Cd3Pd2Sc [P6/mmm, no. 191] was studied in ML-DFT (PBEsol), where its density equals 8.67 g/cm³.